Output of a DFT surrogate for known or invented materials (not simulated directly).

formula & space group & case & functional & antisite pair formation energy (nearby sites) [eV] \\
\hline
NdOF & P4/nmm & F and O on each other's sites, charge: 0 & ML-r2SCAN & 0.52 \\
N$_2$Ta & P6$_4$22 & N–Ta exchange defect, charge: 0 & ML-r2SCAN & 8.49 \\
GeMnO$_3$ & C2/c & Mn–Ge exchange defect, charge: 0 & ML-r2SCAN+U & 2.04 \\
ScYPrTbS₆ & R-3m & one sulfur and one scandium atom with their lattice sites swapped, charge: 0 & ML-r2SCAN+rVV10 & 5.63 \\
Mn$_8$N$_7$O & Fm$\bar{3}$m & N–O exchange defect, charge: 0 & ML-r2SCAN & 0.00 \\
Ba$_5$InMg$_2$ & P4/mmm & Ba–In exchange defect, charge: 0 & ML-r2SCAN & 0.77 \\
CdInSc$_2$SnZn$_6$ & P$\bar{6}$m2 & Cd–Sn exchange defect, charge: 0 & ML-r2SCAN & 0.02 \\
C$_5$Hg$_6$Zr$_6$ & P$\bar{3}$m1 & Zr–Hg exchange defect, charge: 0 & ML-r2SCAN & 3.44 \\
AlMg$_3$O$_{16}$V$_8$ & P$\bar{4}$m2 & Al–Mg exchange defect, charge: 0 & ML-r2SCAN+U & 0.25 \\
Mg$_2$N$_2$Sr & P$\bar{3}$m1 & Mg–Sr exchange defect, charge: 0 & ML-r2SCAN & 2.77 \\
SnS2 & P21/c & S and Sn on each other's sites, charge: 0 & ML-r2SCAN+rVV10 & 3.34 \\
RuGa2 & Pnnm & Ru and Ga on each other's sites, charge: 0 & ML-r2SCAN & 3.00 \\
AsP$_7$Zn$_4$ & P2$_1$/c & Zn–P exchange defect, charge: 0 & ML-r2SCAN+rVV10 & 2.43 \\
AsH16C16N2ClO4 & P3 & N and O on each other's sites, charge: 0 & ML-r2SCAN+rVV10 & 1.70 \\
GeLa$_3$Sb & Cmcm & La–Sb exchange defect, charge: 0 & ML-r2SCAN & 2.92 \\
Ti3CuN & Pm-3m & Cu and Ti on each other's sites, charge: 0 & ML-r2SCAN & 2.59 \\
BiPdSc & P6$_3$/mmc & Bi–Pd exchange defect, charge: 0 & ML-r2SCAN & 2.17 \\
AgO$_6$TaW & Ima2 & Ta–W exchange defect, charge: 0 & ML-r2SCAN & 0.36 \\
AuCu & P4/mmm & Au–Cu exchange defect, charge: 0 & ML-r2SCAN & 0.35 \\
Ge$_2$O$_3$Sr & Pcca & Ge–Sr exchange defect, charge: 0 & ML-r2SCAN+rVV10 & 2.86 \\
Ba$_2$P$_2$Sn & P2$_1$/c & Ba–Sn exchange defect, charge: 0 & ML-r2SCAN+rVV10 & 2.79 \\
Bi$_4$Ge$_3$O$_8$Sc & Pmmn & Sc–Bi exchange defect, charge: 0 & ML-r2SCAN & 2.68 \\
CsGa$_4$Pt$_3$ & P4/mmm & Cs–Pt exchange defect, charge: 0 & ML-r2SCAN & 3.93 \\
NiScSi$_2$ & P2$_1$/m & Ni–Sc exchange defect, charge: 0 & ML-r2SCAN & 3.48 \\
Ac$_6$MoO$_{12}$ & R$\bar{3}$ & Mo–Ac exchange defect, charge: 0 & ML-r2SCAN+rVV10 & 2.41 \\
CdMg$_3$Te$_4$ & P$\bar{4}$3m & Mg–Cd exchange defect, charge: 0 & ML-r2SCAN+rVV10 & -0.03 \\
As$_4$Sn$_{11}$ & F$\bar{4}$3m & Sn–As exchange defect, charge: 0 & ML-r2SCAN+rVV10 & 0.13 \\
AgInSe$_4$Zn$_2$ & I$\bar{4}$2m & Ag–Zn exchange defect, charge: 0 & ML-r2SCAN & 0.23 \\
O$_8$SiTi$_3$ & P31m & Si–Ti exchange defect, charge: 0 & ML-r2SCAN & 0.19 \\
Ce$_2$CuS$_4$ & P2$_1$/m & Cu–S exchange defect, charge: 0 & ML-r2SCAN+rVV10 & 2.83 \\
Hf$_4$Ir$_3$Si & I4/mmm & Si–Ir exchange defect, charge: 0 & ML-r2SCAN & 0.41 \\
Mg2Cd2ZnTe5 & I-4m2 & Cd and Zn on each other's sites, charge: 0 & ML-r2SCAN+rVV10 & -0.08 \\